This document contains no calculations or measurements, only machine-learned estimates of what each named method would give. Some random noise has been added.

Within the ML-estimated r²SCAN approximation, the interfacial segregation energy for the palladium interstitial sitting between the Tl film and the SiGe(110) surface (remark: an idealized interface) takes the value -1.37 eV.
Property: relaxed separation energy per unit area; system: an interface holding 9.4 sulfur atoms per square nanometre between Mo(110) and Fe2P-type Pd2Si(10-11) (remark: not checked against measurements); ML-estimated r²SCAN value: about 0.61 J/m2.
Result for an interface holding 0.58 ML of chlorine between Au(001) and rutile-type ZnF2(110) (remark: this method failed a lab check: a work of adhesion's change between two substrates), ML-estimated r²SCAN+rVV10 level, separation energy per unit area (after relaxation, impurity kept on the side that minimizes the energy): about 0.41 J/m2.
For the segregation energy (minimum dopant energy over interface sites minus its energy within the semiconductor) of the germanium-on-Si substitution at the Si(110) face beneath a layer of BaGe6 (relaxed from COD 4341768) (remark: an idealized interface), ML-estimated r²SCAN yields about -0.05 eV.
In the case of the cadmium-strontium pair (CdGe–SrSi) in zinc-blende SiGe (ordered alloy phase), the complex binding energy (neutral pair from neutral constituents, positive = bound) from ML-estimated HSE06 is 1.4 eV.
Going by ML-estimated r²SCAN, the work of adhesion (energy per area to part the interface into relaxed surfaces, leaving the impurity where the energy is lower) for the interface between Cu(111) and B-terminated aluminium diboride-type MgB2(10-14) containing a sheet density of 6.8e14 carbon atoms per cm² (remark: not checked against measurements) should be about 1.26 J/m2.
Q: What is the ML-estimated HSE06 E_bind (energy cost of separating the pair) for neutral pair from neutral constituents for a complex of a substitutional Be impurity and a substitutional C impurity (Be_Ge–C_Ge) in diamond-cubic Ge? A: about 0.24 eV.
Checked the ML-estimated r²SCAN work of adhesion (energy per area to part the interface into relaxed surfaces, leaving the impurity where the energy is lower) for the Co(0001)/TiO2(100) (rutile type) stack with 8.6 atoms/nm² of nitrogen between the layers (remark: not checked against measurements) and got 0.15 J/m2.
Using ML-estimated HSE06, we find that the binding energy (neutral pair relative to its separate neutral parts, positive if bound) for the tantalum adatom captured by the Mo monovacancy in monolayer MoS2 is 7.6 eV.
This section concerns zirconium at an interstitial site at the Er (hcp)/Si(111) interface (remark: an idealized interface), whose bulk-to-interface transfer energy (dopant energy at the best interface site minus that in the semiconductor) in ML-estimated r²SCAN is -0.58 eV.
